Estimates, from a fitted model

# ML-estimated bulk modulus [GPa]; ML-estimated thermal conductivity [W/(m K)]
Ca2NiSO6 is 99 2.97
Ni2Mo3C0.08N0.92 is 341 10.0
Li3MgSc3Tl is 45.0 18.7
PrFe4B5O15 is 171 5.8
V6Sn5 is 108 4.12
Os3C is 395 26.6
CsEuCu4As4 is 48.0 7.1
Ti0.11V0.89 is 154 15.7
YTe2 is 61 20.9
Eu2Hf2O7 is 180 2.76
NiPtI2O8 is 67 2.77
LaAl3Cu is 80 39.2
SrTi2BeAs4 is 71 2.84
InAuO3 is 142 7.2
CsZnH4Cl3O2 is 14.2 0.76
TeO is 33.5 4.32